Ti8GeSi7 (space group P-1) by ML-r2SCAN (remark: without LO-TO splitting) → highest-frequency Γ mode without LO–TO splitting 462 cm-1